Machine-learning estimates, not calculations

HfO2 (Pca21), Re_Hf-H_i pair; ML-predicted HSE06; fixed-charge binding energy for Re_Hf(+1) + H_i(-1) → Re_Hf–H_i(0): 0.65 eV
4H-SiC (P63mc), interstitial Cr next to interstitial K; estimated HSE06; complex binding energy with E_F at the valence band's top: -0.58 eV